Learned estimates of DFT results for possibly hypothetical materials (not calculations).

When RhSb deposited on Si(001), with segregated Zn is calculated with ML-r2SCAN with HSE06 band edges (remark: this method failed a lab check), the Φ_Bn is 0.6 eV. When RbSnO2S in F-43m is calculated with ML-r2SCAN+rVV10, the estimated E_g is 0.6 eV. We ran ML-r2SCAN on amorphous Hf59Ta39Ti2 oxide (remark: a learned potential made the glass) and found that its low-frequency dielectric constant is 19. When Cu4Nb2O9 (copper niobium oxide) in Pbcn is calculated with ML-r2SCAN+U, the electron effective mass m* is 7 mₑ. When Nd3AgSiS7 in P63 is calculated with ML-HSE06, the high-frequency relative permittivity is 6.4. We ran ML-r2SCAN on the (100) surface of Ti3V5Al in Imm2 and found that its E_vac − E_F is 4.1 eV. We ran ML-r2SCAN on a (001) slab of Y2Te4O11 in C2/c and found that its surface energy per unit area is 0.5 J m⁻². We ran ML-r2SCAN on Fe deposited on CdTe(001) and found that its specific interfacial energy is 3.2 J m⁻². When Rb4Au2BiP (rubidium gold bismuth phosphide) in P2/m is calculated with ML-r2SCAN+rVV10, the electron effective mass m* is 0.3 mₑ. We ran ML-RPBE on a (110) slab of ZrNbSi2 (zirconium niobium silicide) in P-1 and found that its E_ads of CO (RPBE) is -1.2 eV. When antisite Ba on the Se sublattice in Ba5OSe4 in I4 is calculated with ML-DD-RSH-CAM (remark: further charges may be stable), the E(+/0) - E_VBM is 3.2 eV. We ran ML-r2SCAN+rVV10 on amorphous Zn62Sb38 oxide (remark: a learned potential made the glass) and found that its formation energy per atom (E_form) is -1.6 eV per atom. When Li5AlSe4 (lithium aluminum selenide) in Pmmn is calculated with ML-r2SCAN, over all directions, the electron effective mass m* is 0.4 mₑ. When Mg4Au2O3 (magnesium gold oxide) in P-3m1 is calculated with ML-r2SCAN, the shear modulus is 60 GPa. We ran ML-HSE06 on a (001) slab of GeBr2F10 in P21/c (from the bulk band edges) and found that its E_vac − E_VBM is 10.5 eV. We ran ML-r2SCAN+rVV10 on amorphous In23Bi9Se68 (remark: a learned potential made the glass) and found that its material density is 5.5 g/cm^3.